Formula & Symmetry & Case & Theory & VBM depth below vacuum [eV] \\
\hline
monoclinic Ga1 Nb1 O4(001) slab & #12 & from the bulk band edges & ML-DFT (r2SCAN) & 7.39 \\